{"compound": "F2Sr", "space_group": "Fm-3m, No. 225", "system": "(331) surface plane, from the bulk band edges", "method": "ML-hybrid DFT (HSE06)", "ionization energy [eV]": 8.74}
{"compound": "Cu4Li2S3Se6Zr3", "space_group": "C2/m, No. 12", "method": "ML-r²SCAN, averaged at 300 K, over all directions", "mean hole mass [mₑ]": 0.62}
{"compound": "Ge23H19N3S2", "space_group": "C2, No. 5", "method": "ML-r²SCAN+rVV10", "hole mass [m_e]": 1.58}
{"compound": "Ho2Ni6GaAl9", "space_group": "P6/mmm", "method": "ML-DFT (r2SCAN)", "phonon-limited resistivity at 300 K [μΩ cm]": 14.3}
{"compound": "Cu4NiSr", "space_group": "P-6m2, No. 187", "method": "ML-DFT (r2SCAN)", "phonon-limited resistivity at 300 K [μΩ cm]": 9.7}
{"compound": "Fe16O20Ta", "space_group": "P4_2mc, No. 105", "method": "ML-r²SCAN+U", "bulk modulus [GPa]": 175}
{"compound": "Si31.4Sc2.4O66.3 glass", "method": "ML-DFT (r2SCAN)", "remark": "a learned potential made the glass", "formation energy [eV/atom]": -2.96}
{"compound": "In0.875Al0.125As0.25P0.75/In0.8125Ga0.1875As0.75P0.25 heterojunction grown on InP(001)", "method": "ML-HSE06+SOC", "remark": "this method failed a lab check", "hole barrier from the first layer into the second [eV]": -0.32}
{"compound": "BrCl3La4O4", "space_group": "R-3m, No. 166", "method": "ML-r²SCAN+rVV10", "remark": "without LO-TO splitting", "highest zone-center phonon [cm⁻¹]": 474}
{"compound": "amorphous Nb0.7Ta0.3O2.5 on monolayer MoTe2", "method": "ML-r²SCAN with hybrid band edges", "remark": "a learned potential made the glass; this method failed a lab check", "electron barrier [eV]": -0.16}
{"compound": "BaNb2O6", "space_group": "Cm, No. 8", "method": "ML-r²SCAN+U", "formation energy [eV per atom]": -3.11}
{"compound": "tetragonal LaOBr (001)/orthorhombic Ca2SnO4 (010) interface", "method": "ML-r²SCAN+rVV10 with HSE06 band edges", "valence offset (film less substrate) [eV]": -0.99}